Estimates from a network trained on simulations (not first-principles results):

Within ML-r2SCAN meta-GGA, Si0.6Y0.32Ta0.08O1.144N0.49 glass (remark: a learned potential made the glass) is found to have a formation energy per atom of -2.6 eV atom⁻¹.
O_i in BeO [P63mc, no. 186] was studied in ML-HSE06 hybrid DFT (remark: further charges may be stable), where its (+/0) charge transition level above the VBM equals 1.2 eV.
Mn7Fe2Cd3Pd6 [R3m] was studied in ML-r2SCAN meta-GGA, where its G-modulus equals 41 GPa.
a (010)-oriented PrCuSn9Te12Pd2S4 surface [Amm2, no. 38] was studied in ML-RPBE, where its RPBE adsorption energy of CO equals -0.2 eV.
Within ML-HSE06 hybrid DFT, CsSnICl2 [P21/m] is found to have an estimated bandgap energy of 2.9 eV.
In35As18Se33S14 glass was studied in ML-r2SCAN meta-GGA (remark: a learned potential made the glass), where its static relative permittivity equals 18.
Within ML-r2SCAN+rVV10, N4O6 [P63/mmc, no. 194] is found to have an estimated bandgap energy of 2.2 eV.
the CuAu(101)/O-terminated PtCoO2(0001) interface was studied in ML-r2SCAN+rVV10 (remark: this method failed a lab check), where its work of separation equals 2.4 J/m².
a (110)-oriented UPd2Na2Se4 surface [C2/m, no. 12] was studied in ML-r2SCAN meta-GGA, where its E_surf equals 0.3 J/m².
Within ML-HSE06 hybrid DFT, Li2S [P4/nmm, no. 129] is found to have an estimated bandgap energy of 4.3 eV.
Within ML-r2SCAN+U, a (11-20)-oriented Y2MnO4 surface [R-3, no. 148] is found to have an ionization potential of 4.0 eV.
Within ML-r2SCAN+rVV10, neutral v_Te in Pb2PoTe [R-3m, no. 166] (Te-rich) is found to have a formation energy of 2.3 eV.
Within ML-r2SCAN meta-GGA, ZrHf6Sc [Amm2, no. 38] is found to have a formation energy of 0.0 eV atom⁻¹.
W54Ni46 glass was studied in ML-r2SCAN meta-GGA (remark: a learned potential made the glass; the modulus is about 15% above a fully relaxed glass's), where its Young modulus equals 191 GPa.
Sn3Ti15Ge2O40 [P212121, no. 19] was studied in ML-HSE06 hybrid DFT, where its high-frequency dielectric constant equals 4.9.
Br_S in Ga2TeS4 [I4/m, no. 87] was studied in ML-r2SCAN+rVV10 with HSE06 band edges (remark: further charges may be stable), where its (+/0) charge transition level above the VBM equals 1.5 eV.